Values estimated by a neural network:

With ML-r2SCAN, we obtain for Br1 C1 Sc2 (No. 194) a states at Fermi level of 0.409 per eV per atom. With ML-r2SCAN, we obtain for Zn2CuB2P2O11 (P63/mmc) a distance to the next conduction band of its spin of 0.01 eV. Calculations on Au1 Ga3 Pt12 (No. 123) with ML-r2SCAN yield an interband ε2 (0.75 eV) of 55. Calculations on thallium(I) orthovanadate (No. 44) with ML-r2SCAN yield a largest longitudinal e of 0.59 C/m². With ML-r2SCAN+rVV10, we obtain for In1 O4 Sc5 (No. 87) an interband ε2 (0.75 eV) of 22.8. With ML-r2SCANh, we obtain for HgTi8Ge15O32 (Cm) a net moment of 0.000 μB per atom. With ML-r2SCAN, we obtain for CuGeRuO6 (Pc) a largest atomic moment of 1.14 μB. Calculations on Tm2Ag3AuAl4 (P-4m2) with ML-r2SCAN yield a Debye temperature of 253 K. Calculations on F2 Sc3 Sm1 (No. 26) with ML-r2SCAN yield a plasmonic quality −ε1/ε2 at 633 nm of 0.03. With ML-r2SCAN, we obtain for Ho2 Pd1 Sn6 (No. 65) a reflectance (dip in reflectance) of 55.3 %. Calculations on ZrPdCu (Pmm2) with ML-r2SCAN yield a Debye temperature of 311 K. Calculations on F18 O8 Sn6 Sr3 Ti1 (No. 2) with ML-r2SCAN yield a vibrational free energy (50 K) of 56.5 meV/atom. With ML-r2SCAN, we obtain for Ir1 Mg3 Pt1 (No. 63) an interband ε2 (0.5 eV) of 50. Calculations on Ag1 As4 Ca2 Cd3 (No. 164) with ML-r2SCAN yield a universal anisotropy index of 0.29. Calculations on Ag1 Ca5 In4 (No. 160) with ML-r2SCAN yield an elastic constant (C13) of 17 GPa. Calculations on germanium carbide (No. 156) with ML-r2SCAN yield a largest longitudinal g of 5 mV m/N.